Estimated by a model fitted to DFT

We ran ML-estimated r2SCAN+rVV10 on the body-centered cubic tungsten(100)/Ti8C5(0001) interface and found that its work of separation is 5.5 J/m².
We ran ML-estimated r2SCAN+rVV10 on the hafnium dodecaboride (100)/YMg(110) interface and found that its work of separation is 3.5 J/m².
We ran ML-estimated r2SCAN+rVV10 on Pnma CaZrO3(100) on R-3m AgScO2(0001) and found that its work of separation is 0.9 J/m².
When the rhombohedral copper aluminum oxide (01-12)/barium stannate (100) interface is calculated with ML-estimated r2SCAN+rVV10, the work of separation is 2 J/m².
When P63/mmc V2AlC(0001) on P21/m HfS3(001) is calculated with ML-estimated r2SCAN+rVV10 (remark: this method failed a lab check: work of separation), the work of separation is 3.4 J/m².
When the cobalt monosilicide (110)/YMg(110) interface is calculated with ML-estimated r2SCAN+rVV10, the work of separation is 2.9 J/m².
We ran ML-estimated r2SCAN+rVV10 on the boron subphosphide (10-11)/rubidium iodide (110) interface and found that its work of separation is 0.7 J/m².
We ran ML-estimated r2SCAN+rVV10 on the NdZn(110)/trigonal germanium dioxide (10-11) interface (remark: this method failed a lab check: work of separation) and found that its work of separation is 2.7 J/m².
We ran ML-estimated r2SCAN+rVV10 on F-43m NiMnSb(110) on I4/mcm Mo5Si3(110) and found that its work of separation is 3.1 J/m².
We ran ML-estimated r2SCAN+rVV10 on the molybdenum(110)/rhodium trifluoride (01-12) interface (remark: this method failed a lab check: work of separation) and found that its work of separation is 2.7 J/m².
We ran ML-estimated r2SCAN+rVV10 on the ilmenite-type calcium stannate (01-12)/sodium oxide (110) interface and found that its work of separation is 1.4 J/m².
We ran ML-estimated r2SCAN+rVV10 on the InGaSb2(100) [zincblende (110)]/OsAl2(001) interface and found that its work of separation is 1.3 J/m².
We ran ML-estimated r2SCAN+rVV10 on the vanadium diboride (10-11)/RbHoO2(10-11) interface (remark: this method failed a lab check: work of separation) and found that its work of separation is 0.6 J/m².
We ran ML-estimated r2SCAN+rVV10 on the VNi3(001)/hafnium nitride (100) interface and found that its work of separation is 3.3 J/m².
We ran ML-estimated r2SCAN+rVV10 on the tantalum triselenide (001)/hafnium oxide (010) [Pbca] interface (remark: this method failed a lab check: work of separation) and found that its work of separation is 0.4 J/m².
We ran ML-estimated r2SCAN+rVV10 on P4/mmm CoPt(001) on P4/mmm Sr2Nb5O9(001) and found that its work of separation is 1.9 J/m².
We ran ML-estimated r2SCAN+rVV10 on Cmcm ZrSi2(010) on Pm-3m FeNi3(100) and found that its work of separation is 6.2 J/m².
When the lithium(111)/barium fluoride (110) interface is calculated with ML-estimated r2SCAN+rVV10 (remark: this method failed a lab check: work of separation), the work of separation is 0.8 J/m².
We ran ML-estimated r2SCAN+rVV10 on I-42d CuPN2(100) on P-421m BaTe3(101) and found that its work of separation is 1.2 J/m².
We ran ML-estimated r2SCAN+rVV10 on the titanium aluminum carbide 312 (0001)/monoclinic bismuth vanadate (010) interface (remark: this method failed a lab check: work of separation) and found that its work of separation is 3.5 J/m².
We ran ML-estimated r2SCAN+rVV10 on C2/m Nb2Se(001) on P6/mmm VB2(10-12) and found that its work of separation is 2.3 J/m².
When the TiPtSn(110)/bismuth diselenide (100) interface is calculated with ML-estimated r2SCAN+rVV10, the work of separation is 2.2 J/m².
When CuAu(101) on top of YB-terminated yttrium diboride (11−21) (aluminium diboride structure) is calculated with ML-estimated r2SCAN+rVV10 (remark: this method has passed no lab check, and failed one on pairs that react), the work of separation is 2.5 J/m².
We ran ML-estimated r2SCAN+rVV10 on the Pd3Sn(111)/Mo3Ge(100) interface and found that its work of separation is 3.5 J/m².